Estimated by a model fitted to DFT

A nearest-neighbor pair of an extra, interstitial oxygen atom and an In_Hf substitution in HfO2 (Pca21) was studied in ML-HSE06 (remark: shallow levels aren't counted), where its -1/-3 charge-state transition energy above the VBM equals 2.47 eV.